A machine-learned model estimated all of the following values to approximate the stated functional; they are not calculations or measurements. Some random noise has been added.

For reference, the ML-estimated r2SCAN meta-GGA energy of segregation (dopant at the optimal interface site minus dopant in the semiconductor) for one Cl atom in an interstitial position at the interface of ScAl<sub>3</sub> on Si(110) (remark: an idealized interface) is -4.1 eV.
The binding energy E_b for neutral defects (energy released on pairing) for H on O's site next to Si on O's site in anatase TiO2 (I41/amd), according to ML-estimated HSE06 hybrid DFT, is -0.76 eV.
The short answer is that the ML-estimated r2SCAN meta-GGA segregation energy (dopant energy at the best interface site minus that inside the semiconductor) for an interface between Ir and Si(110) containing a single Al interstitial (remark: an idealized interface) is -3.40 eV.
Evaluating the bulk-to-interface transfer energy (dopant energy at the best interface site minus that in the semiconductor) for an interface between Pt<sub>2</sub>Si and Si(110) containing a single Mo interstitial (remark: an idealized interface) with ML-estimated r2SCAN meta-GGA gives -2.26 eV.
The ML-estimated r2SCAN meta-GGA segregation energy (dopant energy at the best interface site minus that inside the semiconductor) for one Cu atom in an interstitial position at the interface between RhSi and Si(110) (remark: an idealized interface) is -1.78 eV.
In this work, the work of separation (relaxed separated slabs minus the joined interface, per unit area, with the impurity on its preferred side) for an overlayer of Bi(0001) on YOF(0001) with 9.8e14 B atoms per square centimetre at the buried interface (remark: this method failed a lab check: a work of adhesion's change between two substrates) at the ML-estimated r2SCAN+rVV10 level is 0.2 J m⁻².
ML-estimated r2SCAN meta-GGA puts the relaxed interfacial work of separation for the interface between Sn(100) and HfSi<sub>2</sub>(111) containing a sheet density of 2.6e14 H atoms per cm² (remark: not checked against measurements) at 0.9 J m⁻².
The ML-estimated r2SCAN+rVV10 separation energy per unit area (after relaxation, impurity kept on the side that minimizes the energy) for the Sn(100)/CoSi<sub>2</sub>(111) interface with an amount of F equivalent to 1 ML (remark: this method has passed no lab check, and failed one on pairs that react) is 0.4 J m⁻².
Result for the Cd(0001)-on-polar orthorhombic hafnia-structured HfO<sub>2</sub>(110) interface carrying 13.0 atoms/nm² of H (remark: this method failed a lab check: a work of adhesion's change between two substrates), ML-estimated r2SCAN+rVV10 level, relaxed work of separation (cost per unit area of detaching the film, with the impurity on the more favourable face): about 0.43 J m⁻².
We report the ML-estimated r2SCAN+rVV10 interfacial work of separation for Pt(111) bonded to Al<sub>2</sub>SiO<sub>5</sub>(001) with O at 5.7 atoms per nm² in between (remark: this method failed a lab check: a work of adhesion's change between two substrates) as 0.8 J m⁻².
Estimated segregation energy per dopant atom for a single Mo interstitial at the boundary between SiGe(100) and a film of amorphous Al<sub>0.6</sub>Hf<sub>0.4</sub>O<sub>1.7</sub> (remark: an idealized interface; a learned potential made the glass) (ML-estimated r2SCAN meta-GGA): -0.25 eV.
The predicted impurity-modified work of separation for the Cr(110)/SrF<sub>2</sub>(111) boundary decorated with 6.1e14 F atoms per square centimetre (remark: not checked against measurements), using ML-estimated r2SCAN meta-GGA, is about 0.6 J m⁻².
